Estimates for ideal, clean interfaces

crystal, theory, remark, work of separation [J/m²]
AgMg(110)/SiC(10−10) (4H type) stack, ML-predicted r2SCAN+rVV10, this method failed its lab check, 2.29
Fm-3m ErAs(100) on I4/mmm TaNi2(112), ML-predicted r2SCAN+rVV10, -, 2.6
Nb3Sn(100) [Pm-3n]/ScB12(100) [Fm-3m], ML-predicted r2SCAN+rVV10, -, 4.97
P63/mmc Sm(0001) on I4/mmm NbGa3(101), ML-predicted r2SCAN+rVV10, -, 2.92
Li(100) [Im-3m]/TaN(10-11) [P-62m], ML-predicted r2SCAN+rVV10, -, 2.18
PbTiO3(100) [Pm-3m]/LaP(100) [Fm-3m], ML-predicted r2SCAN+rVV10, -, 1.14
CdS(11-20) [P6_3mc]/AgScO2(11-20) [R-3m], ML-predicted r2SCAN+rVV10, -, 0.67
Hf3Si2(111) [P4/mbm]/Ti2AlC(0001) [P6_3/mmc], ML-predicted r2SCAN+rVV10, -, 3.8
Fm-3m ErSb(100) on Ibam Na3AgO2(110), ML-predicted r2SCAN+rVV10, this method failed a lab check: work of separation, 1.04
I41md TaP(001) on P63/mmc Ru(0001), ML-predicted r2SCAN+rVV10, -, 5.83
RbCl(100) [Fm-3m]/SrTe(100) [Fm-3m], ML-predicted r2SCAN+rVV10, -, 0.53
Cd(0001) [P6_3/mmc]/SiC(110) [F-43m], ML-predicted r2SCAN+rVV10, this method failed a lab check: work of separation, 1.35
ThN(111) [Fm-3m]/TaIrTe4(001) [Pmn2_1], ML-predicted r2SCAN+rVV10, -, 2.08
BaMoO4(112) [I4_1/a]/ZnAs2(100) [P2_1/c], ML-predicted r2SCAN+rVV10, -, 0.59
V(110)/rock salt-type MgO(110) stack, ML-predicted r2SCAN+rVV10, this method failed a lab check: a work of adhesion's change between two substrates, 2.86
P63/mmc Ru(10-10) on Fm-3m TbTe(100), ML-predicted r2SCAN+rVV10, -, 2.83